Estimates, from a fitted model

For each compound: ML-estimated bulk modulus K [GPa]; ML-estimated thermal conductivity [W/(m K)]; ML-estimated average atomic volume [Å³]
C4 Nb6 Rh1 Si1: 230, 15.2, 12.80
Eu2 Nd3 O15 S2 Ta1: 120, 2.96, 13.12
Ti3Zn0.2Al0.9C1.8: 160, 27.5, 13.01
Ge1 O8 Rh4: 230, 9.3, 10.43
Bi3 Cl3 H2 O7 Sr3: 46, 1.11, 17.77
Y0.01Sm1.99SO2: 120, 6.8, 17.62
Ba1 K2 O2: 40, 2.00, 21.8
Ba3 P6 Si2 Zn2: 53, 1.60, 24.2
Bi1.25Sb0.75Te3 (space group R-3m, #166): 37, 1.24, 32.9
Bi4 O7 Zn1: 69, 1.22, 15.61
As2Hf (space group Pnma): 130, 4.41, 18.56
Gd2SnB2O8: 160, 3.44, 11.37
Li3Pr2Gd3Se9: 51, 1.00, 24.2
Cl4 Mn1: 13, 1.53, 24.6
Au3 Ti1: 170, 22.2, 16.50
YHO2: 100, 4.89, 11.12